Estimated by a model fitted to DFT

NbO (100)/NbGe₂ (0001) junction | ML-r2SCAN+rVV10 | work of separation W_sep: 3.7 J/m2
WB (001)/Ba₂PbO₄ (001) junction | ML-r2SCAN+rVV10 (remark: this method failed a lab check: work of separation) | work of separation W_sep: 2.14 J/m2
SmRh (110)/NiMnSb (110) junction | ML-r2SCAN+rVV10 | work of separation W_sep: 2.63 J/m2
Ta₂C (101̄0)/MnTiO₃ (101̄4) junction | ML-r2SCAN+rVV10 (remark: this method failed a lab check: work of separation) | work of separation W_sep: 2.62 J/m2
CoGe₂ (110)/Ti₃AlN (100) junction | ML-r2SCAN+rVV10 | work of separation W_sep: 3.7 J/m2
Pt₂Si (112)/cubic ZnS (100) junction | ML-r2SCAN+rVV10 (remark: this method failed a lab check: work of separation) | work of separation W_sep: 1.21 J/m2
Pt3Sn(111) on V-ended V2AlC(0001) (211 MAX structure) | ML-r2SCAN+rVV10 (remark: this method has passed no lab check, and failed one on pairs that react) | work of separation W_sep: 4.92 J/m2
Ta (110)/GdTaO₄ (001) junction | ML-r2SCAN+rVV10 (remark: this method failed a lab check: work of separation) | work of separation W_sep: 1.96 J/m2
NbAs₂ (201̄)/TiAlN₂ (001) [rock salt (100)] junction | ML-r2SCAN+rVV10 | work of separation W_sep: 2.08 J/m2
NiSi₂ (110)/CuCl (110) junction | ML-r2SCAN+rVV10 (remark: this method failed a lab check: work of separation) | work of separation W_sep: 1.06 J/m2
Cmcm CaAg(010) on Pmmn RuB2(001) | ML-r2SCAN+rVV10 | work of separation W_sep: 2.93 J/m2
TaN (101̄0) [P6̄2m]/Gd₂BiO₂ (001) junction | ML-r2SCAN+rVV10 | work of separation W_sep: 3.23 J/m2
SmRh (111)/Ti₂InN (0001) junction | ML-r2SCAN+rVV10 | work of separation W_sep: 3.87 J/m2
P6222 TaGe2(10-10) on Fd-3m CoCr2O4(110) | ML-r2SCAN+rVV10 (remark: this method failed a lab check: work of separation) | work of separation W_sep: 2.49 J/m2
LuPd (110)/Ir (100) junction | ML-r2SCAN+rVV10 | work of separation W_sep: 4.65 J/m2
Mo₃Si (100)/Nb (110) junction | ML-r2SCAN+rVV10 | work of separation W_sep: 4.53 J/m2
Al (110)/MgAu (110) junction | ML-r2SCAN+rVV10 | work of separation W_sep: 1.76 J/m2
PdSb₂ (111)/Mg₄Ta₂O₉ (0001) junction | ML-r2SCAN+rVV10 (remark: this method failed a lab check: work of separation) | work of separation W_sep: 0.86 J/m2
Pd₂Ge (101̄0)/SiC (110) [F4̄3m] junction | ML-r2SCAN+rVV10 (remark: this method failed a lab check: work of separation) | work of separation W_sep: 2.71 J/m2
Ru₅Si₃ (100)/Ag₂BaGeS₄ (110) junction | ML-r2SCAN+rVV10 (remark: this method failed a lab check: work of separation) | work of separation W_sep: 2.04 J/m2
VNi₃ (101)/Re (0001) junction | ML-r2SCAN+rVV10 | work of separation W_sep: 5.29 J/m2
Pnma Cr3C2(001) on P63mc MoN(10-10) | ML-r2SCAN+rVV10 | work of separation W_sep: 5.44 J/m2
Cd (0001)/Ti-terminated Ti₅Si₃ (0001) interface | ML-r2SCAN+rVV10 (remark: this method has passed no lab check, and failed one on pairs that react) | work of separation W_sep: 2.41 J/m2
Ce (111)/YB-terminated YB₂ (112̄1) interface | ML-r2SCAN+rVV10 (remark: this method has passed no lab check, and failed one on pairs that react) | work of separation W_sep: 2.71 J/m2